Estimates, from a fitted model

Table. ML-estimated lattice constant c [angstroms].
R-3 Mn0.46Zn0.54TiO3 13.07
tetragonal Pr2Pt2Pb intermetallic (#127) 3.735
hexagonal Ru0.7Au0.3 intermetallic (#194) 8.47
I4/mmm EuIr2Ge2 10.91
rhombohedral indium chromium selenide (In2Cr15Se19) (#167) 14.21
R-3 Ca3Si18H9S3Cl9O16 15.18
hexagonal GeSn6O8 (#186) 9.05
hexagonal Ho10Mg3Rh intermetallic (#194) 9.04
P4/mmm La2IrGa8 12.58
tetragonal K2Cd3SiAs4 (#139) 13.07
trigonal holmium cadmium copper arsenide (HoCdCuAs2) (#164) 6.68
tetragonal strontium platinum antimonide (SrPtSb2) (#129) 10.27
P321 As2O14Sr3TeZn3 5.70
rhombohedral Ge0.13In0.87Bi2Te4 (#166) 44.30
I4/mcm Mo0.7Mn4.3SiB2 9.92
tetragonal Y2VO8P0.98Ti0.02 (#119) 6.23